Estimates, from a fitted model

Columns: ML-estimated heat of formation [eV/atom]; ML-estimated indentation hardness [GPa]; ML-estimated volume per atom [Å³]
K2PtI4 (P4/mmm) -1.06, 0.64, 41.6
intermetallic Cd2Sc -0.32, 2.0, 21.4
gold antimonide AuSb4 -0.01, 2.2, 27.8
intermetallic Ga5NiPd -0.38, 4.8, 15.86
Na3FeCoC3N5 -0.24, 2.4, 15.09
lithium lanthanum aluminum hydride Li3La2Al5H24 -0.27, 3.8, 9.80
GaSe0.85S0.15 -0.89, 1.8, 23.8
HfAg -0.13, 2.0, 19.26
sodium gallium hydride Na3GaH6 -0.18, 2.0, 12.68
F7Li2NiSc -3.31, 3.1, 11.10
BrSi2 -0.38, 3.9, 24.8
intermetallic YSn -0.87, 2.6, 27.0
gadolinium molybdenum selenide Gd2Mo2Se7 -1.22, 2.9, 22.6
lanthanum scandium arsenide LaSc3As4 -1.51, 5.7, 22.3
neodymium tungsten oxide Nd2W4O11 -2.61, 9, 12.84
OSb -1.20, 3.0, 18.10